Surrogate-model predictions

YRh2(100) (Fd-3m) on top of Fe2B(211) (I4/mcm) | estimated r2SCAN+rVV10 | work of separation 3.4 J/m²
Co(111) (Fm-3m) on top of GaP(111)B (F-43m) | estimated r2SCAN+rVV10 (remark: this method failed a lab check: work of separation) | work of separation 2.9 J/m²
I4/m Ti5Se4(110) on P4/nmm LiOH(001) | estimated r2SCAN+rVV10 (remark: this method failed a lab check: work of separation) | work of separation 0.5 J/m²
Cmcm TiSi2(021) on Fm-3m ZrB12(110) | estimated r2SCAN+rVV10 | work of separation 3 J/m²
Cu3Sn(100) (Pmmn) on top of NiSi2(110) (Fm-3m) | estimated r2SCAN+rVV10 | work of separation 2 J/m²
Fm-3m MgSe(100) on Ibam Na3AgO2(001) | estimated r2SCAN+rVV10 | work of separation 0.5 J/m²
Rh(100) (Fm-3m) on top of TbZn(111) (Pm-3m) | estimated r2SCAN+rVV10 | work of separation 4.5 J/m²
CaSnO3(100) (Pnma) on top of Ag2SO4(011) (Fddd) | estimated r2SCAN+rVV10 | work of separation 1.1 J/m²
Sr4As2O(001) (I4/mmm) on top of B(01-12) (R-3m) | estimated r2SCAN+rVV10 | work of separation 2 J/m²
SiGe(110) (F-43m) on top of BaCu2O2(100) (I41/amd) | estimated r2SCAN+rVV10 | work of separation 0.9 J/m²
TiSe2(0001) (P-3m1) on top of BaAg2(011) (Imma) | estimated r2SCAN+rVV10 | work of separation 1.2 J/m²
Pm-3n V3Sb(110) on Im-3m Li(110) | estimated r2SCAN+rVV10 | work of separation 2.1 J/m²
Nb3Pt(110) (Pm-3n) on top of ZnPtF6(01-12) (R-3) | estimated r2SCAN+rVV10 (remark: this method failed a lab check: work of separation) | work of separation 4.6 J/m²
LaYO3(001) (Pnma) on top of LaScO3(001) (Pnma) | estimated r2SCAN+rVV10 | work of separation 2.8 J/m²
Fd-3m Si(100) on P4/nmm BaHCl(001) | estimated r2SCAN+rVV10 | work of separation 0.4 J/m²
NiS(02-21) (R3m) on top of CoAl(110) (Pm-3m) | estimated r2SCAN+rVV10 | work of separation 2.5 J/m²
Nb(111) (Im-3m) on top of BaSe3(100) (P-421m) | estimated r2SCAN+rVV10 (remark: this method failed a lab check: work of separation) | work of separation 3.8 J/m²
Sr(0001) (P63/mmc) on top of Ar(100) (Fm-3m) | estimated r2SCAN+rVV10 (remark: this method failed a lab check: work of separation) | work of separation 0.1 J/m²
Pd(100) (Fm-3m) on top of ErMg(111) (Pm-3m) | estimated r2SCAN+rVV10 | work of separation 4.4 J/m²
P-3m1 MgCl2(0001) on 6H SiC(0001)A | estimated r2SCAN+rVV10 | work of separation 0.2 J/m²
Ta2N(0001) (P-31m) on top of Ta3AlC2(0001) (P63/mmc) | estimated r2SCAN+rVV10 | work of separation 6.3 J/m²
Ta2Se(001) (P4/nmm) on top of BeSiN2(100) (Pna21) | estimated r2SCAN+rVV10 (remark: this method failed a lab check: work of separation) | work of separation 0.6 J/m²
Fm-3m ThP(100) on P6/mmm NbB2(0001) | estimated r2SCAN+rVV10 | work of separation 3.1 J/m²
SnSe(010) (Cmcm) on top of InI(010) (Cmcm) | estimated r2SCAN+rVV10 | work of separation 0.4 J/m²
Im-3m Li(110) on P63/mmc Hf(10-11) | estimated r2SCAN+rVV10 | work of separation 1.8 J/m²
MoO2(100) (P42/mnm) on top of SiS2(100) (Ibam) | estimated r2SCAN+rVV10 (remark: this method failed a lab check: work of separation) | work of separation 0.2 J/m²
P63/mmc Nd(0001) on I-42d AgAlS2(110) | estimated r2SCAN+rVV10 (remark: this method failed a lab check: work of separation) | work of separation 1.8 J/m²
C2/m CuAl(10-1) on P4/nmm ThOSe(001) | estimated r2SCAN+rVV10 (remark: this method failed a lab check: work of separation) | work of separation 0.7 J/m²
LiI(100) (Fm-3m) on top of MoTe2(0001) (P63/mmc) | estimated r2SCAN+rVV10 | work of separation 0.2 J/m²
Tb(0001) (P63/mmc) on top of Ta2AlC(0001) (P63/mmc) | estimated r2SCAN+rVV10 | work of separation 3.6 J/m²
Ti(0001) on MoC(10−11) (tungsten carbide structure) | estimated r2SCAN+rVV10 (remark: this method has passed no lab check, and failed one on pairs that react) | work of separation 4.9 J/m²
Pm-3m ZrRh3(100) on Pnma CaZrO3(010) | estimated r2SCAN+rVV10 (remark: this method failed a lab check: work of separation) | work of separation 2.5 J/m²